Estimates only: a machine-learned model predicted what each named method would give, and no value below is a calculation or measurement. Some random noise has been added.

ML-estimated r2SCAN puts the interfacial work of separation (both surfaces relaxed, impurity retained by the one that binds it more strongly) for Zn(0001) deposited over 8.9 manganese atoms per square nanometre on Ti-terminated Ti2AlC(0001) (remark: not checked against measurements) at 3.61 J/m².
When an overlayer of Pd(001) on β-silicon nitride-type Si3N4(0001) with 12.0 atoms/nm² of oxygen at the buried interface (remark: this method failed its lab check) is treated with ML-estimated r2SCAN+rVV10, the interfacial work of separation (both surfaces relaxed, impurity retained by the one that binds it more strongly) is 2.84 J/m².
This section concerns Nb(110) bonded to HfSi(210) with a sheet density of 1.2e15 chlorine atoms per cm² in between (remark: this method has passed no lab check, and failed one on pairs that react), whose separation energy per unit area (after relaxation, impurity kept on the side that minimizes the energy) in ML-estimated r2SCAN+rVV10 is about 1.1 J/m².
Using ML-estimated r2SCAN, we find that the relaxed film-substrate work of separation for a film of Pb(001) on TaSi2(10-11) with sulfur at 2.7 atoms per nm² at the interface (remark: not checked against measurements) is 0.8 J/m².
The ML-estimated r2SCAN+rVV10 interfacial work of separation (both surfaces relaxed, impurity retained by the one that binds it more strongly) for a layer of Cu3Au(111) on a substrate of Al-terminated Ti2AlN(0001) with zirconium at 4.0 atoms per nm² sandwiched between them (remark: this method has passed no lab check, and failed one on pairs that react) is 3.0 J/m².
As for NiAl(110) on YB2(10-11) with sulfur at 0.50 monolayer coverage where the two meet (remark: not checked against measurements), the work of separation after relaxation with ML-estimated r2SCAN comes out at 0.8 J/m².
ML-estimated r2SCAN predicts the interfacial work of separation for an interface holding 11.1 atoms of fluorine per square nanometre between W(110) and Pd2Si(0001) (remark: not checked against measurements) to be 0.41 J/m².
The ML-estimated r2SCAN data give the work of separation after relaxation for Cu(001) bonded to ScB2(10-11) with 1.2e15 atoms/cm² of hydrogen in between (remark: not checked against measurements) as 1.18 J/m².
For the interface between K(110) and TaN-terminated tungsten carbide-type TaN(10-11) containing manganese at 12.9 atoms per nm² (remark: not checked against measurements), we find the ML-estimated r2SCAN film-substrate work of separation (including relaxation, with the impurity remaining on the surface where it is more stable) to be about 0.98 J/m².
The ML-estimated r2SCAN+rVV10 data give the relaxed interfacial work of separation for a film of Pd(001) on MoO2(100) with phosphorus impurities at 4.3e14 cm⁻² at the interface (remark: this method has passed no lab check, and failed one on pairs that react) as 1.20 J/m².
Going by ML-estimated r2SCAN+rVV10, the relaxed adhesion energy (work per area to split the interface, minimized over which surface keeps the impurity) for Zn(0001) bonded to TaB(111) with boron at 8.6 atoms per nm² in between (remark: this method has passed no lab check, and failed one on pairs that react) should be 2.0 J/m².
What does ML-estimated r2SCAN give for the work of adhesion (energy per area to part the interface into relaxed surfaces, leaving the impurity where the energy is lower) of the Re(0001)/β-silicon nitride-type Si3N4(0001) interface after the addition of boron at a dose of 1.0e15 cm^-2 (remark: not checked against measurements)? 2.94 J/m².
